Surrogate-model predictions

surrogate r2SCAN+rVV10 predicts that I-42d ZnGeAs2(101) on P-4m2 AlInAs2(100) [zincblende (110)] has a work of separation per unit area of 0.9 J/m^2.
surrogate r2SCAN+rVV10 predicts that Cu3Sn (021) [Pmmn] with a Pd (100) [Fm-3m] overlayer has a work of separation per unit area of 3.5 J/m^2.